| Compound | Symmetry | Functional | Remark | Predicted band gap [eV] |
|---|---|---|---|---|
| HgPSeS2 | P-1 | ML-GW (G0W0@HSE06) | - | 2.95 |
| Ge8P8Se7O | No. 15 | ML-HSE06 | - | 1.74 |
| Ge3Mo2O12 | No. 15 | ML-HSE06 | - | 3.56 |
| tin bismuth arsenide Sn2BiAs | No. 166 | ML-HSE06 | - | 0.00 |
| TaCd2Cu7Ge2Te10O2 | P1 | ML-evGW0 | - | 0.60 |
| C16H12Cl2O4 | No. 2 | ML-HSE06 | - | 3.50 |
| praseodymium molybdenum oxide Pr6MoO12 | No. 148 | ML-HSE06 | 4f levels left out | 3.60 |
| Nd5SeN4 | No. 166 | ML-HSE06 | 4f levels left out | 0.00 |
| magnesium phosphide MgP2 | No. 98 | ML-HSE06 | - | 1.87 |
| KSrPrTeS2 | No. 63 | ML-HSE06 | 4f levels left out | 2.04 |
| La3Y2TaNb2O15 | No. 25 | ML-DD-r2SCANH with spin-orbit coupling | - | 4.99 |
| In8Al16PN23 | No. 6 | ML-HSE06 | - | 2.83 |
| Ca3Sc2NiSb2As2 | Amm2 | ML-HSE06 | - | 0.00 |
| SrAcGaFeO6 | No. 131 | ML-PBE0 | - | 0.39 |
| potassium lutetium tetrafluoride (KLuF4) | No. 15 | ML-HSE06 | - | 8.88 |
| double perovskite barium yttrium tantalate | No. 225 | ML-HSE06 | - | 4.99 |